Machine-learning estimates for materials that may not exist (not first-principles results):

At the ML-r²SCAN+rVV10 level, 1L-WSe$_{2}$ in contact with PtTe shows an unrelaxed separation energy per unit area of 0.33 J/m2.